Sr3BiN in Pm-3m, O on Bi's site
functional: ML-HSE06
remark: further charges may be stable
transition level above valence band (+1/0): 0.53 eV

Cd2OTe in I-42d, tetragonal, Eu_Cd
functional: ML-HSE06
remark: further charges may be stable
transition level above valence band (+1/0): 0.36 eV

lanthanum magnesium aluminum selenide (LaMgAlSe4) in Imma, orthorhombic, V_Se
functional: ML-r2SCAN+rVV10 with HSE06 band edges
remark: further charges may be stable
transition level above valence band (+1/0): 1.27 eV

Ca2Sn intermetallic in Pnma, orthorhombic, V_Sn
functional: ML-r2SCAN with HSE06 band edges
remark: further charges may be stable
transition level above valence band (+1/0): 0.32 eV

TiSnO4 in Cm, interstitial Li
functional: ML-r2SCAN with HSE06 band edges
remark: further charges may be stable
transition level above valence band (+1/0): 3.21 eV

Zn2In4SiGeAs8 in I-42m, tetragonal, In_i
functional: ML-r2SCAN with HSE06 band edges
remark: further charges may be stable
transition level above valence band (+1/0): 0.79 eV

magnesium zinc selenide (MgZnSe2) in Pna21, orthorhombic, Fe_Mg
functional: ML-HSE06
remark: further charges may be stable
transition level above valence band (+1/0): 0.62 eV

aluminum vanadium nitride (AlVN2) in P63/mmc, hexagonal, N_i
functional: ML-r2SCAN with HSE06 band edges
remark: further charges may be stable
transition level above valence band (+1/0): 0.28 eV

magnesium mercury telluride (MgHg3Te4) in P-43m, cubic, Sb_Te
functional: ML-HSE06
remark: further charges may be stable
transition level above valence band (+1/0): 0.14 eV

mercury magnesium telluride (HgMg3Te4) in Pmn21, orthorhombic, Te_i
functional: ML-r2SCAN+rVV10 with HSE06 band edges
remark: further charges may be stable
transition level above valence band (+1/0): 0.49 eV

ZnSnAsP in I212121, Al on Zn's site
functional: ML-r2SCAN with HSE06 band edges
remark: further charges may be stable
transition level above valence band (+1/0): 1.13 eV

ZnGeSiO5 in R3m, O vacancy
functional: ML-DD-RSH-CAM
remark: further charges may be stable
transition level above valence band (+1/0): 4.94 eV